Values estimated by a neural network

Compound & Space group & Theory & Result \\
\hline
VTiB$_{4}$ & Immm & ML-r2SCAN & Young's modulus 581 GPa \\
Cd$_{3}$AgKS$_{4}$ & Cm & ML-r²SCANh & predicted band gap with spin-orbit coupling 1.73 eV \\
Rh$_{5}$ZnSc$_{6}$ & Immm & ML-r2SCAN & lowest plasma frequency 3.70 eV \\
U$_{3}$Sr$_{2}$Ba$_{2}$O$_{10}$ & C2 & ML-r²SCAN+U & mean field temperature 104 K \\